Values estimated by a neural network (not calculations).

ML-r²SCAN+rVV10 gives a-S$_{91}$Ge$_9$ (remark: a learned potential made the glass) a formation energy per atom of -0.02 eV/atom. ML-r²SCAN+rVV10 predicts that the (01-12) surface of Pd2Bi3 (space group R-3c) has an E$_{surf}$ of 0.70 J/m^2. ML-r²SCAN+rVV10 predicts that the SrRbPSe$_4$(101) surface (space group Pnma, No. 62) (from the bulk band edges) has an IP of 4.79 eV. ML-r2SCAN predicts that a-Si$_{0.84}$Ta$_{0.11}$Mg$_{0.05}$O$_{1.61}$N$_{0.26}$ (remark: a learned potential made the glass) has a formation energy per atom of -2.59 eV/atom. ML-HSE06 gives O$_{\mathrm{S}}$ in As$_2$SeS$_2$ (space group P2$_1$/c, No. 14) (remark: further charges may be stable) an acceptor ionization energy (0/-1) of 1.86 eV. ML-r²SCAN+rVV10 with HSE06 band edges predicts that a MnF$_2$ (100)/RuGe (100) stack has a valence band discontinuity ΔE$_v$ (positive if higher in MnF$_2$) of -2.07 eV. an ML model of a learned potential predicts that a-Si$_{0.61}$Y$_{0.22}$La$_{0.17}$O$_{0.98}$N$_{0.55}$ has a density of 4.09 g cm⁻³. ML-DD-RSH-CAM predicts that Mg on Ga's site in Ga2SiS (space group I-42d) (remark: further charges may be stable) has an acceptor ionization energy (0/-1) of 0.79 eV. ML-r2SCAN gives TlHSb2O6 (space group P-1) an effective hole mass of 2.81 m₀. ML-r2SCAN gives a crystalline NbWC$_2$/SiO$_2$ gate stack (remark: a learned potential made the glass; this method failed a lab check) a WF_eff of 4.12 eV. ML-HSE06+SOC gives the Si–Ge$_{0.9375}$Si$_{0.0625}$ heterointerface, strained to Si$_{0.75}$Ge$_{0.25}$ (001) (remark: this method failed a lab check) a valence band discontinuity ΔE$_v$ (positive if higher in Si) of -0.86 eV. ML-HSE06+SOC predicts that the In$_{0.1875}$Ga$_{0.8125}$As$_{0.6875}$Sb$_{0.3125}$–In$_{0.125}$Al$_{0.1875}$Ga$_{0.6875}$Sb heterointerface, strained to GaSb (001) (remark: this method failed a lab check) has a conduction band discontinuity ΔE$_c$ (positive if higher in In$_{0.125}$Al$_{0.1875}$Ga$_{0.6875}$Sb) of 0.76 eV.